Surrogate-model predictions

Compound & Theory & Remark & Result \\
\hline
AgMg(110) in contact with B-terminated aluminium diboride-type VB₂(0001) & ML-r2SCAN+rVV10 & this method has passed no lab check, and failed one on pairs that react & interface separation energy 2.74 J/m2 \\
film of hexagonal LaGa₂(101̄2) on bcc W(100) & ML-r2SCAN+rVV10 & - & work of separation per unit area 4 J/m2 \\
film of tetragonal CuAl₂(110) on fcc Pt(100) & ML-r2SCAN+rVV10 & - & work of separation per unit area 5.19 J/m2 \\
film of orthorhombic Sb₂S₃(100) on tetragonal BiOF(001) & ML-r2SCAN+rVV10 & - & work of separation per unit area 0.26 J/m2 \\
film of cubic NiAl(110) on A15 Nb₃Au(100) & ML-r2SCAN+rVV10 & - & work of separation per unit area 3.57 J/m2 \\
film of rhombohedral MoS₂(0001) on trigonal MgBr₂(0001) & ML-r2SCAN+rVV10 & - & work of separation per unit area 0.22 J/m2 \\
film of bcc V(110) on rhombohedral Sb(0001) & ML-r2SCAN+rVV10 & - & work of separation per unit area 1.97 J/m2 \\
film of ZrSi2-type HfGe₂(021) on CsCl-type TlCl(110) & ML-r2SCAN+rVV10 & this method failed a lab check: work of separation & work of separation per unit area 0.51 J/m2 \\
P6/mmm VB2(10-11) on P63/mmc MoTe2(0001) & ML-r2SCAN+rVV10 & this method failed a lab check: work of separation & work of separation per unit area 0.51 J/m2 \\
film of TiSi₂(010) (Fddd) on cubic TiN(100) & ML-r2SCAN+rVV10 & - & work of separation per unit area 1.41 J/m2 \\
film of tetragonal Sr₃Ti₂O₇(001) on tetragonal ZnSnP₂(110) & ML-r2SCAN+rVV10 & - & work of separation per unit area 0.81 J/m2 \\
film of hexagonal LaZn₅(0001) on cubic LaRu₂(111) & ML-r2SCAN+rVV10 & - & work of separation per unit area 2.97 J/m2 \\
film of L12 NbIr₃(100) on tetragonal AlInP₂(112) [zincblende (110)] & ML-r2SCAN+rVV10 & this method failed a lab check: work of separation & work of separation per unit area 3.7 J/m2 \\
film of orthorhombic Ta₅B₆(010) on tetragonal TiAlN₂(001) [rock salt (100)] & ML-r2SCAN+rVV10 & - & work of separation per unit area 3.37 J/m2 \\
P63/mmc Ti(10-10) on P-6m2 LiPd(0001) & ML-r2SCAN+rVV10 & - & work of separation per unit area 4.2 J/m2 \\
Pm-3m LuMg(111) on Fd-3m LaRh2(111) & ML-r2SCAN+rVV10 & - & work of separation per unit area 3.51 J/m2 \\
film of monoclinic Ba₂ZnO₃(001) on tetragonal AgIn₅Se₈(001) & ML-r2SCAN+rVV10 & - & work of separation per unit area 0.74 J/m2 \\
Pnma PtSi(101) on F-43m AlAs(110) & ML-r2SCAN+rVV10 & this method failed a lab check: work of separation & work of separation per unit area 1.53 J/m2 \\
film of α2-Ti₃Al(0001) on fcc Rh(111) & ML-r2SCAN+rVV10 & - & work of separation per unit area 5.89 J/m2 \\
film of bcc Nb(100) on cubic CeO₂(110) & ML-r2SCAN+rVV10 & this method failed a lab check: work of separation & work of separation per unit area 2.76 J/m2 \\
film of TaN(101̄0) (P6̄2m) on tetragonal SrO₂(001) & ML-r2SCAN+rVV10 & this method failed a lab check: work of separation & work of separation per unit area 4.69 J/m2 \\
P21/c MoO2(10-1) on I4/mcm TiSb2(112) & ML-r2SCAN+rVV10 & - & work of separation per unit area 1.63 J/m2 \\
film of tetragonal FePd(001) on orthorhombic BaH₂(100) & ML-r2SCAN+rVV10 & this method failed a lab check: work of separation & work of separation per unit area 2.05 J/m2 \\
film of cubic InAs(100) on chalcopyrite-type CuPN₂(101) & ML-r2SCAN+rVV10 & - & work of separation per unit area 1.77 J/m2 \\
Al(111) on SrMoO3(110) (cubic perovskite structure) & ML-r2SCAN+rVV10 & this method has passed no lab check, and failed one on pairs that react & interface separation energy 1.67 J/m2 \\
Pm-3n V3Sn(111) on P63/mmc CaIn2P2(0001) & ML-r2SCAN+rVV10 & this method failed a lab check: work of separation & work of separation per unit area 3.01 J/m2 \\
film of tetragonal TiAl₃(001) on monoclinic ZrSe₃(101) & ML-r2SCAN+rVV10 & this method failed a lab check: work of separation & work of separation per unit area 2.06 J/m2 \\
film of tetragonal YSi₂(103) on orthorhombic ScGe(010) & ML-r2SCAN+rVV10 & - & work of separation per unit area 1.76 J/m2 \\
P212121 GeF2(011) on P21/c Ca3WO6(001) & ML-r2SCAN+rVV10 & - & work of separation per unit area 1.47 J/m2 \\
film of cubic AuZn(100) on fcc Au(111) & ML-r2SCAN+rVV10 & - & work of separation per unit area 2.59 J/m2 \\
film of cubic Ge(111) on orthorhombic Pb₃O₄(100) & ML-r2SCAN+rVV10 & - & work of separation per unit area 1.53 J/m2 \\
film of MoSi2-type OsAl₂(001) on cubic SiGe(110) & ML-r2SCAN+rVV10 & - & work of separation per unit area 2.26 J/m2 \\